Learned estimates of DFT results for materials that may not exist

In2VPSe4 [P1] by ML-r2SCAN+rVV10 => shear modulus of elasticity 16.0 GPa